Machine-learning estimates, not calculations

We ran ML-r2SCAN+rVV10 on cubic ZrC(100) with a tetragonal Hf2Si(211) overlayer and found that its interfacial work of separation is 2.7 J/m².
When cubic NaF(100) with an orthorhombic ScSi(111) overlayer is calculated with ML-r2SCAN+rVV10 (remark: this method failed a lab check: work of separation), the interfacial work of separation is 0.6 J/m².
We ran ML-r2SCAN+rVV10 on tetragonal SrO2(001) with a cubic Sc4C3(100) overlayer and found that its interfacial work of separation is 2.7 J/m².
We ran ML-r2SCAN+rVV10 on orthorhombic CsCuO(100) with a tetragonal Zr9S2(001) overlayer (remark: this method failed a lab check: work of separation) and found that its interfacial work of separation is 1.3 J/m².
We ran ML-r2SCAN+rVV10 on the interface between K(110) and Na2O(111) (antifluorite type) (remark: this method failed a lab check: a work of adhesion's change between two substrates) and found that its interfacial work of separation is 0.2 J/m².
When orthorhombic YAlO3(001) with a rutile RuO2(100) overlayer is calculated with ML-r2SCAN+rVV10 (remark: this method failed a lab check: work of separation), the interfacial work of separation is 2.9 J/m².
We ran ML-r2SCAN+rVV10 on cubic CsCl(100) with a cubic YZn(100) overlayer (remark: this method failed a lab check: work of separation) and found that its interfacial work of separation is 0.7 J/m².
When hexagonal Hf(10-10) with a CsCl-type LiTl(110) overlayer is calculated with ML-r2SCAN+rVV10, the interfacial work of separation is 2.1 J/m².
When trigonal ZrTe2(0001) with a cubic LuPd(110) overlayer is calculated with ML-r2SCAN+rVV10, the interfacial work of separation is 1.6 J/m².
When cubic CoAl(100) with a face-centered cubic Ag(111) overlayer is calculated with ML-r2SCAN+rVV10, the interfacial work of separation is 3 J/m².
We ran ML-r2SCAN+rVV10 on Pm-3m SmRh(110) on Fm-3m CeO2(110) (remark: this method failed a lab check: work of separation) and found that its interfacial work of separation is 2.2 J/m².
We ran ML-r2SCAN+rVV10 on cubic InAs(100) with a monoclinic NdSe2(100) overlayer and found that its interfacial work of separation is 0.8 J/m².